Machine-learning estimates, not calculations

Within ML-estimated HSE06, Ga on Al's site next to Na on Al's site in wurtzite AlN (remark: shallow levels aren't counted) is found to have a 0/-1 level below the conduction band minimum of 4.4 eV.
Within ML-HSE06, the Mo_Cd substitutional defect and Ag on the Cd sublattice on neighbouring sites in zinc-blende CdTe (remark: shallow levels aren't counted) is found to have a transition level below conduction band (0/-1) of 0.47 eV.
Within ML-HSE06, the B_Mg-Zr_Mg pair in rock-salt MgO (remark: shallow levels aren't counted) is found to have a transition level below conduction band (-1/-2) of 0.09 eV.
Within surrogate HSE06, a complex of Sb in place of one Si atom and Sn at a Zr site in zircon, ZrSiO4 (remark: shallow levels aren't counted) is found to have a +1/-1 transition level relative to the CBM (downward) of 1.91 eV.
A Se atom occupying a Si site next to an extra, interstitial N atom in 4H-SiC was studied in surrogate HSE06 (remark: shallow levels aren't counted), where its 0/-1 transition level relative to the CBM (downward) equals 0.61 eV.
Within ML-HSE06, the In_Zr-Y_Zr complex in Hf0.5Zr0.5O2 in hafnia's polar orthorhombic form, with Hf and Zr in alternate (001) planes (remark: shallow levels aren't counted) is found to have a E_C − ε(0/-2) of 4.48 eV.